Estimates, from a fitted model

For each compound: ML-estimated elastic constant C12 [GPa]; ML-estimated volume per atom [Å³ per atom]
Zr(TeO4)2 (space group P213) = 77 14.69
FePS4 = 25 20.8
Pd0.02Pt0.98 (space group Fm-3m) = 250 15.09
MnCd3 = 52 19.54
NaCl0.25I0.75 = 11 31.2
Pd0.7Ag0.3 = 140 15.38
MgTl3PdF9 = 32 15.64
Pd0.64W0.36 = 200 14.75